Estimates, from a fitted model

# ML-estimated formation energy [eV/atom]
Re3Te7Cl7, -0.48
LuPd5, -0.51
CuAs2, -0.07
Sc0.2Ga0.8N, -0.96
TiCa3SeS4, -2.04
EuSb2ClO4 (P4/mmm, No. 123), -2.13
GaH3O3, -1.48
Sc7N3, -1.37